RhTe6Cl3 (R-3c)
functional: ML-r²SCAN+rVV10
C33: 82 GPa